To the reader: each result here is what a machine-learned model estimates the named functional would give, not a calculation or measurement. Some random noise has been added.

Estimated DFT (r2SCAN) predicts the interfacial work of separation for an interface holding 0.78 ML of sulfur between Pt (111) and Ti-terminated Ti2AlC (0001) (remark: not checked against measurements) to be 0.9 J/m2.
Modelling the Rh (001)/B-terminated NbB2 (0001) boundary decorated with fluorine at a dose of 5.2e14 cm^-2 (remark: this method has passed no lab check, and failed one on pairs that react) with estimated r2SCAN+rVV10, one finds that the relaxed separation energy per unit area is 1.83 J/m2.
If you need the segregation energy for one palladium atom in an interstitial position at the interface that SiGe (110) forms with Gd (remark: an idealized interface), estimated DFT (r2SCAN) gives -3.08 eV.
If estimated hybrid DFT (HSE06) is used for the C–Mo complex (C_O–Mo_i) in α-SnO, the resulting pair binding energy (positive = bound) for neutral defects is 2.5 eV.
Evaluating the E$_b$ for neutral defects (> 0 is attractive) for the Re-Bi pair (Re$_\text{Hf}$–Bi$_\text{O}$) in m-hafnium(IV) oxide with estimated hybrid DFT (HSE06) gives about 2.7 eV.
The short answer is that the estimated DFT (r2SCAN) segregation energy per dopant atom for the tellurium-on-Ge substitution at the Ge (110) face beneath a layer of Ta (bcc) (remark: an idealized interface) is about -3.24 eV.
Entry for the Al_i defect at an interface site in the amorphous Ga0.7La0.3O1.5/Si (100) stack (remark: an idealized interface; a learned potential made the glass): estimated DFT (r2SCAN) best-site segregation energy = -3.9 eV.
The estimated hybrid DFT (HSE06) result for the binding energy (positive if they attract) (between neutral defects) of the Vac_Zn–S_Te center in cubic zinc telluride is 0.54 eV.
The estimated hybrid DFT (HSE06) functional places the binding energy for neutral pair from neutral constituents (> 0 is attractive) for a vacancy of Al next to Ag on Al's site in theta-Al2O3 (C2/m) at 1.4 eV.
What does estimated hybrid DFT (HSE06) give for the binding energy (positive if they attract) (between neutral defects) of an interstitial Mo atom next to Ti incorporated on the Zn sublattice in ZnO? 0.5 eV.
For the binding energy (positive if they attract) (between neutral defects) for the V_Ge–Au_i pair in α-germanium, the estimated hybrid DFT (HSE06) value is 3.3 eV.
The value we adopt for the estimated hybrid DFT (HSE06) binding energy (positive if they attract) (between neutral defects) of the $\mathrm{Cr_{i}}$-$\mathrm{Ag_{B}}$ complex in h-boron nitride (P6$_3$/mmc) is about 6.41 eV.
In the estimated hybrid DFT (HSE06) description of Sc on Ge's site next to interstitial H in zinc-blende SiGe (F-43m, an ordered alloy), the association energy (positive = bound) for neutral pair from neutral constituents is 1.8 eV.
